Approximate values from a learned model.

Y3AsSe6 (space group F222)
functional: ML-r2SCAN+rVV10
heat of formation: -1.6 eV per atom

CoSn2/SiGe(110) contact
functional: ML-r²SCAN
energy per unit interface area: 0.7 J/m^2

Y2TeSe2(011) slab (space group Immm, no. 71)
functional: ML-r²SCAN
ionization potential: 5.8 eV

Au(001) deposited on PdCoO2(01−12)
functional: ML-r2SCAN+rVV10
remark: this method failed a lab check
interfacial cleavage energy: 1.5 J/m^2